Machine-learning estimates for known or invented materials (not simulated directly).

β-Al1.5In0.25Ga0.25O3/β-AlGaO3 on β-Al1.25Ga0.75O3(010) / an ML model of a dielectric-dependent hybrid with spin–orbit coupling (remark: this method failed a lab check) / CBM of β-AlGaO₃ relative to β-Al₁.₅In₀.₂₅Ga₀.₂₅O₃: 0.2 eV
amorphous titanium strontium silicon oxide (Sr/(Ti+Sr+Si) = 0.35, Si/(Ti+Sr+Si) = 0.19) / an ML model of a learned potential / density ρ: 4.0 g cm⁻³
Rb₃TlAs₂F₁₀ (No. 63) / ML-r2SCAN / estimated E_gap: 4.5 eV
boron monophosphide (BP) (No. 186), Be(B) / ML-r2SCAN with HSE06 band edges (remark: further charges may be stable) / (0/−) thermodynamic transition level above the valence band edge: 0.1 eV
amorphous aluminum zirconium lanthanum titanium oxide (Zr/(Al+Zr+La+Ti) = 0.31, La/(Al+Zr+La+Ti) = 0.16, Ti/(Al+Zr+La+Ti) = 0.15) / ML-r2SCAN with HSE06's shift (remark: a learned potential made the glass; this method failed a lab check) / estimated optical band gap (Tauc): 4.6 eV
amorphous P91Ta9 oxide / ML-r2SCAN+rVV10 (remark: a learned potential made the glass) / Young's modulus E: 60 GPa
scandium trialuminide/silicon(110), with segregated Y / ML-r2SCAN with HSE06 band edges (remark: this method failed a lab check) / electron Schottky barrier: 0.4 eV
NaTaMnFe₄Te₄S₆ (No. 25), Te(Fe) / ML-HSE06 (remark: further charges may be stable) / (+/0) thermodynamic transition level above the valence band edge: 0.6 eV
Ba7B4Te13 (C2/c) / ML-r2SCAN+rVV10 / m_e*: 1.6 m₀
RuTe2 (Pa-3), interstitial Li, in the growth that favours it most / ML-r2SCAN with HSE06 band edges (remark: further charges may be stable) / midgap formation energy: 0.3 eV
(001)-oriented MnFe₂Pd surface (No. 51) / ML-r2SCAN / work function: 4.5 eV
a-Mg–As–S (11 at.% Mg, 25 at.% As and 64 at.% S) / ML-r2SCAN+D3 (remark: a learned potential made the glass) / estimated E_gap (excl. tail states): 2.1 eV